Surrogate-model predictions

A missing Hf atom neighboring Cu at the Hf position (VHf–CuHf) in monoclinic hafnium oxide was studied in ML-HSE06, where its pairing energy (> 0 is attractive) for (Cu_{Hf}–v_{Hf}) (q = -2) from Cu_{Hf} (q = -2) + v_{Hf} (q = 0) equals 1.24 eV.

Within ML-estimated HSE06, Sc at the Si position neighboring Cd at the C position (ScSi–CdC) in 4H-silicon carbide is found to have a pairing energy (> 0 is attractive) for (Cd_{C}–Sc_{Si}) (q = +1) from Cd_{C} (q = +1) + Sc_{Si} (q = 0) of 1.68 eV.

Within estimated HSE06, Te at the N position neighboring O at the N position (TeN–ON) in hexagonal gallium nitride is found to have a pairing energy (> 0 is attractive) for Fermi level at the conduction band minimum of -0.11 eV.

Ca on Al's site next to Mg on Al's site in theta-Al2O3 (C2/m) was studied in ML-predicted HSE06, where its pairing energy (> 0 is attractive) for (Ca_{Al}–Mg_{Al}) (q = -2) from Ca_{Al} (q = -1) + Mg_{Al} (q = -1) equals -0.52 eV.

Ga on N's site next to Na on Al's site in wurtzite AlN (P63mc) was studied in ML-HSE06, where its pairing energy (> 0 is attractive) for (Ga_{N}–Na_{Al}) (q = -2) from Ga_{N} (q = 0) + Na_{Al} (q = -2) equals 0.53 eV.

Cu on Si's site next to Ga on Si's site in α-quartz SiO2 (P3221) was studied in ML-estimated HSE06, where its pairing energy (> 0 is attractive) for (Cu_{Si}–Ga_{Si}) (q = 0) from Cu_{Si} (q = 0) + Ga_{Si} (q = 0) equals 1.11 eV.

Pd on Si's site next to Pt on Si's site in diamond cubic Si (Fd-3m) was studied in ML-predicted HSE06, where its pairing energy (> 0 is attractive) for Fermi level at the conduction band minimum equals 1.02 eV.

Within ML-estimated HSE06, Ge on Ga's site next to N on As's site in zinc-blende GaAs (F-43m) is found to have a pairing energy (> 0 is attractive) for (Ge_{Ga}–N_{As}) (q = 0) from Ge_{Ga} (q = +1) + N_{As} (q = 0) + e⁻ of 0.06 eV.